| Crystal | Symmetry | Theory | max. shear d coefficient [pC/N] |
|---|---|---|---|
| Ca$_2$TiO(PO$_4$)$_2$ | Cc | ML-DFT (r2SCAN) | 16 |
| TiNi$_2$WO$_6$ | R3 | ML-r2SCAN+U and HSE06 | 19 |
| BaAl2Sb2O7 | R32 | ML-DFT (r2SCAN) | 9 |
| KRhO$_2$ | I$\bar{4}$2d | ML-r2SCAN+U and HSE06 | 58 |
| Be$_4$SiP$_4$ | P$\bar{4}$2m | ML-DFT (r2SCAN) | 4 |
| B$_3$Gd$_5$O$_{12}$ | I2$_1$2$_1$2$_1$ | ML-r2SCAN and HSE06 | 2.9 |
| BeZn$_2$InS$_4$ | I$\bar{4}$2m | ML-DFT (r2SCAN) | 4 |
| Tm$_3$Ag$_3$Sb$_4$ | I$\bar{4}$3d | ML-DFT (r2SCAN) | 24 |
| CuGa2AsSe2 | I-4m2 | ML-DFT (r2SCAN) | 1.4 |
| BaCa$_3$YB$_3$O$_{10}$ | P1 | ML-DFT (r2SCAN) | 12 |
| K2ReH9 | P-62m | ML-DFT (r2SCAN) | 16 |
| K$_3$CuO$_4$ | Fmm2 | ML-r2SCAN+U and HSE06 | 11 |